Surrogate-model predictions

ferroelectric orthorhombic HfO2, complex of the O self-interstitial and Se incorporated on the O sublattice
functional: estimated hybrid DFT (HSE06)
remark: shallow levels aren't counted
charge-state transition level (2−/4−) referenced to the VBM: 5.94 eV